Compound	Space group	Case	Theory	Formation energy [eV]
Al5BiP4	P21, no. 4	neutral point defect V_Bi, Bi-rich limit	ML-r2SCAN+rVV10	3.14
Y3Au2	R-3, no. 148	neutral point defect V_Y, Y-rich limit	ML-DFT-r2SCAN	1.85
CsGa3Te4	P2/m, no. 10	neutral point defect V_Cs, Cs-rich limit	ML-r2SCAN+rVV10	3.17
La5Po5Se2	C2/m, no. 12	neutral point defect V_Se, Se-rich limit	ML-r2SCAN+rVV10	4.64
MgGa2Se2S2	R-3m, no. 166	neutral point defect V_Mg, Mg-rich limit	ML-DFT-r2SCAN	5.95
La2YMgN	P4/mmm, no. 123	neutral point defect V_N, N-rich limit	ML-DFT-r2SCAN	3.86
HfTaCu2	P4mm, no. 99	neutral point defect V_Cu, Cu-rich limit	ML-DFT-r2SCAN	1.39
Mg4Te3S	P-4m2	neutral Mg vacancy, Mg-rich	ML-r2SCAN+rVV10	4.44